- Ra8Sm7LuCd8P8Se16 (space group Pnma), (100) surface: ML-r²SCAN+rVV10 (remark: 4f levels left out) predicted band gap at the surface 1.00 eV
- B₂Se₃(100) (space group P2₁/c, No. 14): ML-r²SCAN+rVV10 predicted band gap at the surface 2.02 eV
- BaAl4Se7 (space group Pmc21), (010) surface: ML-r²SCAN predicted band gap at the surface 2.23 eV
- MgI₂(100) (space group C2/m, No. 12): ML-r²SCAN+rVV10 predicted band gap at the surface 3.77 eV
- BaBi₂O₄(10-1) (space group C2/m, No. 12): ML-r²SCAN predicted band gap at the surface 3.06 eV
- ScRhSe(100) (space group F-43m, No. 216): ML-r²SCAN predicted band gap at the surface 0.22 eV
- VRuSb(110) (space group F-43m, No. 216): ML-r²SCAN predicted band gap at the surface 0.15 eV
- BaHfN₂(10-14) (space group R-3m, No. 166): ML-r²SCAN predicted band gap at the surface 0.42 eV
- Ca₃SbP₃O(001) (space group Pnma, No. 62): ML-r²SCAN+rVV10 predicted band gap at the surface 1.09 eV
- In₂S₃(11-20) (space group P6₁, No. 169): ML-r²SCAN+rVV10 predicted band gap at the surface 1.65 eV
- Na2HF (space group R-3m), (0001) surface: ML-r²SCAN predicted band gap at the surface 4.09 eV
- K₂ZrF₆(10-11) (space group P321, No. 150): ML-r²SCAN predicted band gap at the surface 7.07 eV
- PbNb₂O₆(110) (space group C222₁, No. 20): ML-r²SCAN predicted band gap at the surface 2.79 eV
- Li8GeO6 (space group P63cm), (10-10) surface: ML-r²SCAN predicted band gap at the surface 3.47 eV
- BaTeS₃(010) (space group P2₁/c, No. 14): ML-r²SCAN+rVV10 predicted band gap at the surface 2.08 eV
- BaLi₂Te₂(001) (space group Pnma, No. 62): ML-r²SCAN+rVV10 predicted band gap at the surface 1.95 eV
- Sr(SCN)₂(111) (space group C2/c, No. 15): ML-r²SCAN predicted band gap at the surface 4.16 eV
- C₁₇H₁₈OS₂(010) (space group Iba2, No. 45): ML-r²SCAN predicted band gap at the surface 3.07 eV
- Ca₃ScAlSiS₈(010) (space group Pc, No. 7): ML-r²SCAN+rVV10 predicted band gap at the surface 2.40 eV
- KP₁₀(010) (space group Cmc2₁, No. 36): ML-r²SCAN predicted band gap at the surface 1.47 eV
- Cs₆Rb₁₀Hf₃Br₂₈(101) (space group P2₁/m, No. 11): ML-r²SCAN+rVV10 predicted band gap at the surface 3.29 eV
- AgCuHgSiTe₄(101) (space group I-4, No. 82): ML-r²SCAN+rVV10 predicted band gap at the surface 0.26 eV
- NiTeO₄(103) (space group Imma, No. 74): ML-r²SCAN+U predicted band gap at the surface 1.07 eV
- Sr3CaTa2O9 (space group P21212), (011) surface: ML-r²SCAN predicted band gap at the surface 3.61 eV
- Na₂USe₂O₁₀(001) (space group C2/m, No. 12): ML-r²SCAN predicted band gap at the surface 2.67 eV
- La₆CuAgSb₂S₁₄(10-11) (space group P321, No. 150): ML-r²SCAN predicted band gap at the surface 1.14 eV
- BaZrAs2 (space group P4/nmm), (001) surface: ML-r²SCAN predicted band gap at the surface 0.43 eV
- YBi₂O₄I(102) (space group P4/mmm, No. 123): ML-r²SCAN predicted band gap at the surface 1.26 eV
- Ba₄Zr₃O₁₀(100) (space group I4/mmm, No. 139): ML-r²SCAN predicted band gap at the surface 2.97 eV
- Zn2Cu3O4Cl2 (space group I4/mmm), (001) surface: ML-r²SCAN predicted band gap at the surface 0.49 eV
- UTe₄I₅(001) (space group P-1, No. 2): ML-r²SCAN+rVV10 predicted band gap at the surface 0.99 eV
- Mg₃Si₆O₁₂N₂(10-10) (space group P-3, No. 147): ML-r²SCAN predicted band gap at the surface 3.03 eV